Machine-learning estimates, not calculations

{"formula": "TiN(001) on Mo-ended SrMoO3(001) (cubic perovskite structure)", "xc": "ML-estimated r2SCAN+rVV10", "remark": "this method has passed no lab check, and failed one on pairs that react", "work of separation [J/m²]": 1.9}
{"formula": "Pbcn W2C(101) on Fm-3m Rb2PtCl6(111)", "xc": "ML-estimated r2SCAN+rVV10", "remark": "this method failed a lab check: work of separation", "work of separation [J/m²]": 1.7}
{"formula": "fcc Ag(100)/cubic Ag₃PO₄(110) interface", "xc": "ML-estimated r2SCAN+rVV10", "remark": "this method failed a lab check: work of separation", "work of separation [J/m²]": 1.5}
{"formula": "fcc Al(100)/palmierite-type Ba₃V₂O₈(01-15) interface", "xc": "ML-estimated r2SCAN+rVV10", "remark": "this method failed a lab check: work of separation", "work of separation [J/m²]": 0.9}
{"formula": "CrB-type TaB(010)/tetragonal SrGa₄(112) interface", "xc": "ML-estimated r2SCAN+rVV10", "work of separation [J/m²]": 3.7}
{"formula": "trigonal CaSb₂O₆(10-12)/rock-salt NaI(100) interface", "xc": "ML-estimated r2SCAN+rVV10", "work of separation [J/m²]": 0.5}
{"formula": "orthorhombic CrB(010)/rhombohedral InF₃(11-20) interface", "xc": "ML-estimated r2SCAN+rVV10", "remark": "this method failed a lab check: work of separation", "work of separation [J/m²]": 1.8}
{"formula": "tetragonal W₅Si₃(110)/cubic LaPt₂(111) interface", "xc": "ML-estimated r2SCAN+rVV10", "work of separation [J/m²]": 3}
{"formula": "Pd(001) on top of Ti-terminated 211 MAX-type Ti₂GaC(0001)", "xc": "ML-estimated r2SCAN+rVV10", "remark": "this method has passed no lab check, and failed one on pairs that react", "work of separation [J/m²]": 5.7}
{"formula": "fcc Ag(100)/bcc K(100) interface", "xc": "ML-estimated r2SCAN+rVV10", "work of separation [J/m²]": 0.8}
{"formula": "hexagonal CaAgAs(0001)/hexagonal CdSe(10-10) interface", "xc": "ML-estimated r2SCAN+rVV10", "work of separation [J/m²]": 0.9}
{"formula": "TaN(11-20) (P-62m)/fcc Co(111) interface", "xc": "ML-estimated r2SCAN+rVV10", "work of separation [J/m²]": 3}